Estimates for ideal, clean interfaces

Crystal & Method & Remark & Ideal work of separation [J/m2] \\
\hline
RuB2 (001) [Pmmn]/Pd2Si (11-21) [P-62m] stack & estimated r²SCAN+rVV10 & - & 3.5 \\
Mo (110) [Im-3m]/ScNbO4 (11-1) [P2/c] stack & estimated r²SCAN+rVV10 & this method failed a lab check: work of separation & 1.9 \\
film of Nb (110) on MoSi2 (101) (molybdenum disilicide type) & estimated r²SCAN+rVV10 & this method has passed no lab check, and failed one on pairs that react & 4.2 \\
film of Nb (110) on Co-terminated CoSi (111) (FeSi type) & estimated r²SCAN+rVV10 & this method has passed no lab check, and failed one on pairs that react & 4.3 \\